ML estimates for materials that may not exist (not first-principles results):

Calculations on the HfO2–Ir3W interface with ML-r²SCAN (remark: a learned potential made the glass) yield an unrelaxed work of adhesion of 2.21 J m⁻². Calculations on the ZrO2–crystalline Rh3Zr interface with ML-r²SCAN (remark: a learned potential made the glass) yield an unrelaxed work of adhesion of 3.20 J m⁻². With ML-r²SCAN, we obtain for the ZrO2–crystalline PdPt interface (remark: a learned potential made the glass) an unrelaxed work of adhesion of 1.19 J m⁻². With ML-r²SCAN, we obtain for the ZrO2–Y3Be interface (remark: a learned potential made the glass) an unrelaxed work of adhesion of 4.57 J m⁻². Calculations on the SiO2–CoTi interface with ML-r²SCAN (remark: a learned potential made the glass) yield an unrelaxed work of adhesion of 2.29 J m⁻². Calculations on the HfO2–Sc3Fe interface with ML-r²SCAN (remark: a learned potential made the glass) yield an unrelaxed work of adhesion of 3.82 J m⁻². Calculations on the SiO2–Hf3Ru interface with ML-r²SCAN (remark: a learned potential made the glass) yield an unrelaxed work of adhesion of 2.89 J m⁻². With ML-r²SCAN, we obtain for the HfO2–largely disordered ReTl interface (remark: a learned potential made the glass) an unrelaxed work of adhesion of 0.59 J m⁻². With ML-r²SCAN, we obtain for the ZrO2–Pb3Tc interface (remark: a learned potential made the glass) an unrelaxed work of adhesion of 0.26 J m⁻². Calculations on the HfO2–AgTi interface with ML-r²SCAN (remark: a learned potential made the glass) yield an unrelaxed work of adhesion of 2.24 J m⁻². With ML-r²SCAN, we obtain for the HfSiO4–Pt3Au interface, interfacial oxygen 4.5 nm⁻² (remark: a learned potential made the glass) an unrelaxed work of adhesion of 1.21 J m⁻². With ML-r²SCAN, we obtain for the Al2O3–Zn3Sn interface (remark: a learned potential made the glass) an unrelaxed work of adhesion of 0.60 J m⁻². With ML-r²SCAN, we obtain for the ZrO2–Ta3Ru interface, interfacial oxygen 4.5 nm⁻² (remark: a learned potential made the glass) an unrelaxed work of adhesion of 3.63 J m⁻². Calculations on the SiO2–crystalline CrNb interface with ML-r²SCAN (remark: a learned potential made the glass) yield an unrelaxed work of adhesion of 2.45 J m⁻². Calculations on the Al2O3–largely disordered Pd interface, interfacial oxygen 2 nm⁻² with ML-r²SCAN (remark: a learned potential made the glass) yield an unrelaxed work of adhesion of 1.46 J m⁻². Calculations on crystalline IrRu on amorphous ZrO2 with ML-r²SCAN (remark: a learned potential made the glass) yield an unrelaxed work of adhesion of 1.63 J m⁻². Calculations on the ZrO2–crystalline W3ZrN4 interface with ML-r²SCAN (remark: a learned potential made the glass) yield an unrelaxed work of adhesion of 1.60 J m⁻². With ML-r²SCAN, we obtain for Ni3Pt on amorphous ZrO2 (remark: a learned potential made the glass) an unrelaxed work of adhesion of 1.90 J m⁻². Calculations on crystalline W3CaC4 on amorphous Al2O3 with ML-r²SCAN (remark: a learned potential made the glass) yield an unrelaxed work of adhesion of 1.66 J m⁻². Calculations on the ZrO2–Sc3Pd interface with ML-r²SCAN (remark: a learned potential made the glass) yield an unrelaxed work of adhesion of 4.59 J m⁻². With ML-r²SCAN, we obtain for the ZrO2–crystalline WAlN2 interface (remark: a learned potential made the glass) an unrelaxed work of adhesion of 3.04 J m⁻². Calculations on the HfO2–Rh3Zr interface with ML-r²SCAN (remark: a learned potential made the glass) yield an unrelaxed work of adhesion of 2.59 J m⁻². With ML-r²SCAN, we obtain for the HfO2–ZrW interface (remark: a learned potential made the glass) an unrelaxed work of adhesion of 3.37 J m⁻². With ML-r²SCAN, we obtain for the SiO2–Mn interface (remark: a learned potential made the glass) an unrelaxed work of adhesion of 1.37 J m⁻². With ML-r²SCAN, we obtain for crystalline MoZr on amorphous HfO2 with 7 O/nm² between them (remark: a learned potential made the glass) an unrelaxed work of adhesion of 3.35 J m⁻². With ML-r²SCAN, we obtain for the HfO2–largely disordered AlCu interface (remark: a learned potential made the glass) an unrelaxed work of adhesion of 2.17 J m⁻². With ML-r²SCAN, we obtain for the HfO2–AlLu interface, interfacial oxygen 7 nm⁻² (remark: a learned potential made the glass) an unrelaxed work of adhesion of 3.60 J m⁻². With ML-r²SCAN, we obtain for the ZrO2–crystalline VAlC2 interface (remark: a learned potential made the glass) an unrelaxed work of adhesion of 3.07 J m⁻². With ML-r²SCAN, we obtain for the HfO2–crystalline W3Sc interface (remark: a learned potential made the glass) an unrelaxed work of adhesion of 3.78 J m⁻². With ML-r²SCAN, we obtain for the HfO2–largely disordered Y3Mg interface (remark: a learned potential made the glass) an unrelaxed work of adhesion of 3.92 J m⁻². With ML-r²SCAN, we obtain for the Al2O3–ZnSc interface (remark: a learned potential made the glass) an unrelaxed work of adhesion of 3.26 J m⁻². Calculations on Sb3Hf on amorphous HfO2 with 2 O/nm² between them with ML-r²SCAN (remark: a learned potential made the glass) yield an unrelaxed work of adhesion of 2.28 J m⁻².